Wherever a method is named below, the value is a machine-learned estimate of what it would give, not a calculation or measurement. Some random noise has been added.

For TiN(001) deposited over 5.0 F atoms per square nanometre on Mo-ended Mo3Si(110) (A15 structure) (remark: this method has passed no lab check, and failed one on pairs that react), the relaxed work of separation (cost per unit area of detaching the film, with the impurity on the more favourable face) at the ML-r2SCAN+rVV10 level of theory is about 1.51 J/m2.
The relaxed adhesion energy (work per area to split the interface, minimized over which surface keeps the impurity) for the Cd(0001)/LaOBr(001) (matlockite structure) stack with B at a coverage of 1/2 ML between the layers (remark: this method failed a lab check: a work of adhesion's change between two substrates), according to ML-r2SCAN+rVV10, is about 0.21 J/m2.
Method: ML-r2SCAN+rVV10; property: separation energy per unit area (after relaxation, impurity kept on the side that minimizes the energy); structure: Ti-ended tetragonal perovskite-type PbTiO3(100) coated with Mo(110), with 7.7e14 atoms/cm² of N at the boundary (remark: this method failed a lab check: a work of adhesion's change between two substrates); value: 1.5 J/m2.
For the work of separation (relaxed separated slabs minus the joined interface, per unit area, with the impurity on its preferred side) of the Ru(0001)/andalusite-type Al2SiO5(001) interface with 4.1e14 C atoms per square centimetre (remark: not checked against measurements), ML-r2SCAN yields about 0.61 J/m².
For the Mo(110)/Mo-ended Mo2B(001) (CuAl2 structure) interface with 13.1 Mn atoms per square nanometre (remark: this method has passed no lab check, and failed one on pairs that react), the ML-r2SCAN+rVV10 relaxed separation energy per unit area is 6.0 J/m².
The ML-r2SCAN+rVV10 number for the work of separation (relaxed, with the impurity staying on whichever surface gives the lower energy) of the Tl(0001)-on-β-gallia-type Ga2O3(100) interface carrying H at 2.1 atoms per nm² (remark: this method failed a lab check: a work of adhesion's change between two substrates) is about 0.5 J/m2.
The ML-r2SCAN+rVV10 prediction for the relaxed work of separation of an interface holding N at an areal density of 4.9 nm^-2 between Al(111) and wurtzite-type AlN(10-10) (remark: this method failed its lab check) is about 2.61 J/m2.
If you need the impurity-modified work of separation for Al3Sc(111) deposited over an amount of F equivalent to 0.19 ML on MgF2(110) (rutile structure) (remark: this method failed a lab check: a work of adhesion's change between two substrates), ML-r2SCAN+rVV10 gives 0.71 J/m².
